compound & theory & remark & electron barrier height [eV] \\
\hline
R-3m LiPb(11-20) on P63/mmc MnTe(11-20) & ML-r2SCAN+rVV10 with HSE06 band edges & this method failed a lab check & 0.56 \\
Fm-3m Pd(100) on F-43m SiGe(110) & ML-r2SCAN+rVV10 with HSE06 band edges & this method failed a lab check & 0.82 \\
C2/m Ni3Sn4(20-1) on P-3m1 MgAl2C2(0001) & ML-r2SCAN+rVV10 with HSE06 band edges & this method failed a lab check & 1.71 \\
titanium nitride (100) deposited on gallium arsenide (110) & ML-r2SCAN+rVV10 with HSE06 band edges & this method failed a lab check & 0.79 \\
tetrairon nitride (110) deposited on calcium tungstate (001) & ML-r2SCAN+rVV10 with HSE06 band edges & this method failed a lab check & 1.02 \\
silver(111) deposited on sodium yttrium sulfide (10$\bar{1}$4), lattice match 2 & ML-r2SCAN+rVV10 with HSE06 band edges & this method failed a lab check & 0.79 \\
R32 Ni3Se2(01-12) on P4/nmm Ba2OTe(001) & ML-r2SCAN+rVV10 with HSE06 band edges & this method failed a lab check & 1.46 \\
Ta$_{3}$AlC$_{2}$(0001) deposited on silver gallium sulfide (101) & ML-r2SCAN+rVV10 with HSE06 band edges & this method failed a lab check & 0.65 \\